a-Bi30.1Ba12.3O57.5 was studied in ML-r2SCAN with HSE06's shift (remark: a learned potential made the glass; this method failed a lab check), where its predicted Tauc gap equals 3.01 eV.
Within ML-r2SCAN, Bi3Zr deposited on a-HfO2 (remark: a learned potential made the glass; this method failed a lab check) is found to have an effective work function of 3.92 eV.
C9H11ClN2B (space group P2_1) was studied in ML-r2SCAN+rVV10, where its predicted band gap equals 2.76 eV.
monolayer ZrS3 on Td-WTe2 was studied in ML-r2SCAN+rVV10 with HSE06 band edges (remark: this method failed a lab check), where its electron barrier equals 0.20 eV.
Within ML-r2SCAN, a neutral gallium-site vacancy (V_Ga) in GaRhO3 (space group Cmc2_1) (in the gallium-rich limit) is found to have a formation energy of 5.40 eV.
Cs6Ti4S3Br14O (space group Cmcm) was studied in ML-HSE06, where its electronic permittivity equals 3.52.
Within ML-r2SCAN with HSE06 band edges, NbCr2/Ge(110) (remark: this method failed a lab check) is found to have an electron barrier of 0.52 eV.
Within ML-r2SCAN+U, LaInFe2Cu2O8 (space group P2/m) is found to have a mean electron effective mass of 3.9 electron masses.